Estimated by a model fitted to DFT

{"formula": "4H-SiC", "case": "nearest-neighbor pair of a Na_i interstitial and O replacing a C atom", "xc": "ML-HSE06", "remark": "shallow levels aren't counted", "transition level below conduction band (+3/+2) [eV]": 2}
{"formula": "monoclinic HfO2", "case": "Al_Hf-V_Hf pair", "xc": "estimated HSE06", "remark": "shallow levels aren't counted", "E_C − ε(-1/-3) [eV]": 3.64}
{"formula": "wurtzite AlN", "sg": "P63mc", "case": "Cl on N's site next to a vacancy of Al", "xc": "ML-HSE06", "remark": "shallow levels aren't counted", "+2/+1 transition level relative to the CBM (downward) [eV]": 4.76}
{"formula": "β-Ga2O3", "case": "Ag on Ga's site next to Cl on O's site", "xc": "surrogate HSE06", "remark": "shallow levels aren't counted", "+2/+1 level below the conduction band minimum [eV]": 3.88}
{"formula": "cubic Y2O3", "sg": "Ia-3", "case": "La at an Y site paired with a Ni_i interstitial", "xc": "estimated HSE06", "remark": "shallow levels aren't counted", "transition level below conduction band (+2/+1) [eV]": 3.77}